Estimated by a model fitted to DFT

compound & functional & remark & work of separation per unit area [J m⁻²] \\
\hline
NbTe2(20-1)/Pt6Si5(001) stack & ML-predicted r²SCAN+rVV10 & - & 1.42 \\
Mo2N(101)/Cu2SnTe3(010) stack & ML-predicted r²SCAN+rVV10 & - & 2.74 \\
hexagonal La(0001)/Pb(100) stack & ML-predicted r²SCAN+rVV10 & - & 1.84 \\
Ni3P(110)/SrHCl(001) stack & ML-predicted r²SCAN+rVV10 & this method failed a lab check: work of separation & 0.45 \\
NdZn(100)/Ge(100) stack & ML-predicted r²SCAN+rVV10 & this method failed a lab check: work of separation & 2.58 \\
P63/mmc Zr2N2S(0001) on F-43m CdSe(110) & ML-predicted r²SCAN+rVV10 & - & 0.43 \\
SrCN2(11-20)/CaHBr(001) stack & ML-predicted r²SCAN+rVV10 & - & 0.25 \\
LaPd3(111)/Ru(0001) stack & ML-predicted r²SCAN+rVV10 & - & 3.32 \\
RbLaSe2(0001)/GeSe(100) stack & ML-predicted r²SCAN+rVV10 & - & 0.24 \\
Hf5Te4(110)/RuO2(100) stack & ML-predicted r²SCAN+rVV10 & - & 2.53 \\
Pm-3m TiRe(110) on Fd-3m LaPt2(100) & ML-predicted r²SCAN+rVV10 & - & 3.68 \\
Pb(111)/LaB6(111) stack & ML-predicted r²SCAN+rVV10 & - & 0.93 \\